A fitted model's guesses (not first-principles results)

Zr5Ni2Pt3In3Sb2 (space group #5); ML-r2SCAN; highest plasma frequency ω_p in any direction 2.5 eV
Mg2AlIn2Rh5 (space group #123); ML-r2SCAN; highest plasma frequency ω_p in any direction 5.1 eV
La8Zn2CuGe (space group #156); ML-r2SCAN; highest plasma frequency ω_p in any direction 1.9 eV
FAu2Sn2 (space group #129); ML-r2SCAN; highest plasma frequency ω_p in any direction 6.0 eV
CaRuGa2 (space group #63); ML-r2SCAN; highest plasma frequency ω_p in any direction 5.0 eV
Ba2IrO4 (space group #139); ML-r2SCAN; highest plasma frequency ω_p in any direction 3.3 eV
Sr2PdAg3Al4 (space group #115); ML-r2SCAN; highest plasma frequency ω_p in any direction 5.7 eV
ZrH (space group #131); ML-r2SCAN; highest plasma frequency ω_p in any direction 4.4 eV
Ba2La2Ca3 (space group P-1); ML-r2SCAN; highest plasma frequency ω_p in any direction 1.6 eV
La2OsGe2 (space group #12); ML-r2SCAN; highest plasma frequency ω_p in any direction 2.1 eV
YAu3 (space group #59); ML-r2SCAN; highest plasma frequency ω_p in any direction 5.4 eV
CaNi3ZnN (space group #191); ML-r2SCAN; highest plasma frequency ω_p in any direction 4.1 eV